A machine-learned model estimated all of the following values to approximate the stated functional; they are not calculations or measurements. Some random noise has been added.

ML-r2SCAN interfacial dopant segregation energy for one N atom in an interstitial position at the interface that Ge(001) forms with Nb5Si3 (relaxed from COD 1528784) (remark: an idealized interface): about -1.73 eV.
For substitutional N at the interface between Er (hcp) and Si(001) (remark: an idealized interface), we find the ML-r2SCAN segregation energy per atom (most stable interface position minus a position inside the semiconductor) to be -3.17 eV.
Method: ML-r2SCAN; property: interfacial segregation energy; structure: TiB2 (AlB2 type) on Si(111) with Na at an interstitial site at the interface (remark: an idealized interface); value: -0.59 eV.
ML-r2SCAN bulk-to-interface segregation energy for the Se-on-Si substitution sitting between the YAu (relaxed from COD 1510318) film and the Si(110) surface (remark: an idealized interface): -2.8 eV.
Using ML-r2SCAN, we find that the best-site segregation energy (interface minus semiconductor interior) for substitutional Be sitting between the CaAl2 film and the Si(001) surface (remark: an idealized interface) is about -1.6 eV.
What does ML-r2SCAN give for the bulk-to-interface segregation energy of the Co_i defect at an interface site in the amorphous Sc0.9Si0.1O1.55/Ge(001) stack (remark: an idealized interface; a learned potential made the glass)? about -1.25 eV.
With the ML-r2SCAN functional, the segregation energy (minimum dopant energy over interface sites minus its energy within the semiconductor) for substitutional Mg on the Si site at the interface that SiGe(110) forms with Hf5Si3 (remark: an idealized interface) works out to -1.88 eV.
